According to ML-r2SCAN+rVV10 with HSE06 band edges, Fm-3m ZrC(100) on Pnnm In4Te3(010) (remark: this method failed a lab check) has a Schottky barrier height for electrons of 0.37 eV.